cubic Al3 Br1 Li4 S12 Si3 in P4̄3n; ML-r2SCAN meta-GGA; largest gap in the vibrational density of states (VDOS) 51 1/cm
cubic H6 Ru1 Sr2 in Fm3̄m, temp. 300 K; ML-r2SCAN meta-GGA; wavenumber below which vibrational modes carry 90% of the heat current 127 1/cm